crystal  symmetry  system  method  remark  result
Cu₅ScS₄  Immm  -  ML-r²SCAN  -  estimated band gap 0.5 eV
BiAsSe₃  Pnma  Bi_As, at the chemical potential limit most favorable to the defect  ML-r2SCAN+rVV10 with HSE06 band edges  further charges may be stable  defect formation energy E^f for a mid-gap Fermi level 0.0 eV
Cs₄OBr₂  I4/mmm  V_O  ML-HSE  further charges may be stable  trap level E_t − E_v (0/-1) 2.6 eV
Ni₃SnGe₃Ru  Pm  -  ML-r²SCAN  -  heat of formation -0.2 eV/atom